Surrogate-model predictions for known or invented materials.

Q: What does ML-HSE06 hybrid DFT give for the (01-12) surface of Mg2Ga2SiNiO9 (space group R-3) (from the bulk band edges)?
A: The ionization potential is 8.0 eV.

Task: estimate the ML-r2SCAN meta-GGA result for the cobalt(II) sulfide (100) surface (space group P42/m) (from the bulk band edges).
Answer: ionization potential 5.7 eV

Task: estimate the ML-r2SCAN meta-GGA result for the (10-10) surface of Zn3ScN3 (space group P63/mmc) (from the bulk band edges).
Answer: ionization potential 4.0 eV

Task: estimate the ML-HSE06 hybrid DFT result for the (110) surface of CdAlCrO4 (space group Imma) (from the bulk band edges).
Answer: ionization potential 6.1 eV